Q: What does ML-r2SCAN give for Ni4Cu4Sr (space group I4/m)?
A: The formation energy from the elements is 0.02 eV atom⁻¹.

Task: estimate the ML-r2SCAN result for Al30Mn9CaGe3P (space group Pm-3n).
Answer: formation energy from the elements -0.17 eV atom⁻¹

Task: estimate the ML-r2SCAN result for VLi2CsO4 (space group I-42m).
Answer: formation energy from the elements -2.48 eV atom⁻¹

Task: estimate the ML-r2SCAN result for Cs3RbPb2Ge2 (space group C2).
Answer: formation energy from the elements -0.31 eV atom⁻¹

Q: What does ML-r2SCAN+rVV10 give for GeTeSe (space group P3m1)?
A: The formation energy from the elements is -0.06 eV atom⁻¹.

Q: What does ML-r2SCAN give for AlGa2RuBa (space group P4/mmm)?
A: The formation energy from the elements is -0.49 eV atom⁻¹.

Q: What does ML-r2SCAN give for AlRh5Zr2Si2 (space group P4/mbm)?
A: The formation energy from the elements is -1.04 eV atom⁻¹.

Task: estimate the ML-r2SCAN result for Ba3Mg6V2O24As4 (space group P1).
Answer: formation energy from the elements -2.55 eV atom⁻¹

Q: What does ML-r2SCAN give for Pt4Pd10CrV2 (space group C2)?
A: The formation energy from the elements is -0.25 eV atom⁻¹.

Q: What does ML-r2SCAN+rVV10 give for SnCs3Po3 (space group C2/m)?
A: The formation energy from the elements is -0.90 eV atom⁻¹.

Q: What does ML-r2SCAN+D4 give for VTa (space group Fd-3m)?
A: The formation energy from the elements is 0.02 eV atom⁻¹.

Task: estimate the ML-r2SCAN+rVV10 result for Yb2SiIr7 (space group F-43m).
Answer: formation energy from the elements -0.50 eV atom⁻¹

Q: What does ML-r2SCAN give for Au3Ni4Ga16Zn9Sr6Ba2 (space group C2/m)?
A: The formation energy from the elements is -0.42 eV atom⁻¹.

Task: estimate the ML-r2SCAN+rVV10 result for LiAcOI2 (space group P4/nmm).
Answer: formation energy from the elements -2.43 eV atom⁻¹

Task: estimate the ML-r2SCAN result for NpScSr2O6 (space group C2/m).
Answer: formation energy from the elements -3.49 eV atom⁻¹

Q: What does ML-r2SCAN give for Ni16Cr3Zn9Ta4 (space group P4/nmm)?
A: The formation energy from the elements is -0.20 eV atom⁻¹.

Q: What does ML-r2SCAN+rVV10 give for V2MgSe3 (space group P-6m2)?
A: The formation energy from the elements is -1.17 eV atom⁻¹.

Task: estimate the ML-r2SCAN result for AgPd3Mg2 (space group P-3m1).
Answer: formation energy from the elements -0.54 eV atom⁻¹

Q: What does ML-r2SCAN give for SnCu3ZnCa (space group P4/mcc)?
A: The formation energy from the elements is -0.18 eV atom⁻¹.

Task: estimate the ML-r2SCAN result for CrMg2C (space group R3m).
Answer: formation energy from the elements 0.01 eV atom⁻¹

Q: What does ML-r2SCAN give for Y12PdMg3 (space group P4/mmm)?
A: The formation energy from the elements is -0.10 eV atom⁻¹.

Q: What does ML-r2SCAN give for Cr2Sc2C3 (space group C2/m)?
A: The formation energy from the elements is -0.40 eV atom⁻¹.

Q: What does ML-r2SCAN give for La3AlBi (space group C2/m)?
A: The formation energy from the elements is -0.67 eV atom⁻¹.

Q: What does ML-r2SCANh give for Re3CuO7 (space group P63)?
A: The formation energy from the elements is -1.38 eV atom⁻¹.

Task: estimate the ML-r2SCAN result for ScZnMg (space group Pnma).
Answer: formation energy from the elements -0.24 eV atom⁻¹

Q: What does ML-r2SCAN give for BiCuHf2 (space group Fm-3m)?
A: The formation energy from the elements is 0.05 eV atom⁻¹.

Task: estimate the ML-r2SCAN+rVV10 result for Pr3Tl2Bi3Se11 (space group Pnma).
Answer: formation energy from the elements -1.11 eV atom⁻¹

Q: What does ML-r2SCAN give for Y5P4Te (space group Immm)?
A: The formation energy from the elements is -1.85 eV atom⁻¹.

Q: What does ML-HSEsol give for K7MnPd4I24 (space group Cm)?
A: The formation energy from the elements is -0.78 eV atom⁻¹.

Task: estimate the ML-r2SCAN result for Sr3Zn2Cu6F (space group R-3m).
Answer: formation energy from the elements -0.46 eV atom⁻¹

Q: What does ML-r2SCAN give for ZnCuMg6Ba2 (space group Fm-3m)?
A: The formation energy from the elements is -0.03 eV atom⁻¹.

Task: estimate the ML-r2SCAN result for Ti2Si3 (space group Immm).
Answer: formation energy from the elements -0.57 eV atom⁻¹